Surrogate-model predictions:

compound & space group & method & modulus of elasticity in shear [GPa] \\
\hline
Ca2Y7In2Sn5Pt2Rh & C2 & ML-r2SCAN meta-GGA & 42.0 \\